Compound  Symmetry  Case  Method  Remark  IP [eV]
C<sub>25</sub>H<sub>34</sub>O<sub>3</sub> (010) surface  P1  from the bulk band edges  ML-DFT (r2SCAN)  -  5.02
Y4PdO7  C2/m  (010) surface, from the bulk band edges  ML-hybrid DFT (HSE06)  -  5.33
Na<sub>3</sub>Zr(PaO<sub>4</sub>)(Pa<sub>2</sub>O<sub>7</sub>)  P6<sub>3</sub>/m  (10-10) slab, from the bulk band edges  ML-hybrid DFT (HSE06)  -  6.57
RbPrSe<sub>2</sub> (10-11) surface  R-3m  from the bulk band edges  ML-r2SCAN+rVV10  4f levels left out  4.55